# ML estimates for real and hypothetical materials (not simulated directly)

## glassy Sc0.61Ta0.39Ox
ML-r2SCAN results
remark: a learned potential made the glass
static dielectric constant: 21

## C15H7F3N2TlP (Cm)
ML-r2SCAN+rVV10 results
estimated band-gap energy: 2.6 eV